- TiV5C4 (C2/m): ML-DFT (r2SCAN) bulk modulus 232 GPa
- RbKGa$_2$Cl$_8$ (R$\bar{3}$): ML-DD-r2SCANH with spin-orbit coupling predicted band gap 8.72 eV
- Dy$_2$O$_3$ (110) (Ia$\bar{3}$)/YNiSb (110) (F$\bar{4}$3m) heterojunction: ML-r2SCAN+rVV10 with HSE06 band edges (remark: 4f levels left out) valence offset (film less substrate) -3.87 eV
- Rb$_6$PbCl$_8$ (Fm$\bar{3}$m): ML-r2SCAN+rVV10 mean electron mass 1.20 electron masses
- glassy AgTeSe (atomic ratio Ag:Te:Se = 28:57:15): ML-r2SCAN+rVV10 (remark: a learned potential made the glass) Young's modulus 30.8 GPa
- O$_2$W$_3$Mo$_2$(21$\bar{3}$7) (R$\bar{3}$m): ML-DFT (r2SCAN) work function 4.36 eV
- Ru (0001)/Pb-ended PbTiO$_3$ (100) interface: ML-r2SCAN+rVV10 with HSE06 band edges electron barrier 1.05 eV
- Sr$_2$V$_3$O$_9$(100) (P2$_1$): ML-DFT (r2SCAN) ionization potential 5.62 eV
- La$_2$CuBi$_4$ (P$\bar{4}$m2): ML-DFT (r2SCAN) predicted band gap 0.00 eV
- glassy TaBaAsSe (atomic ratio Ta:Ba:As:Se = 52:17:16:15): ML-r2SCAN+rVV10 (remark: a learned potential made the glass) Young's modulus 62 GPa
- LaAgSnSe3 (P21/m): ML-r2SCAN+rVV10 (remark: without LO-TO splitting) top optical phonon 169 cm⁻¹
- La$_{16}$Tl$_3$GeSe$_{12}$ (I$\bar{4}$3m): ML-DFT (r2SCAN) (remark: without LO-TO splitting) top optical phonon 174 cm⁻¹
- BaF$_2$ (111) (Fm$\bar{3}$m)/GdVO$_4$ (110) (I4$_1$/amd) heterojunction: ML-r2SCAN+rVV10 with HSE06 band edges (remark: 4f levels left out) valence offset (film less substrate) -1.56 eV
- BaCu$_2$O$_4$ (Cmmm): ML-DFT (r2SCAN) (remark: without LO-TO splitting) top optical phonon 661 cm⁻¹
- LaVO4 (P21/c), interstitial H: ML-r2SCAN with HSE06 band edges (remark: further charges may be stable) transition level above valence band (+1/0) 3.62 eV
- ZrFe$_8$SnGa$_6$(001) (P4/mmm): ML-RPBE adsorption energy of N by RPBE -0.33 eV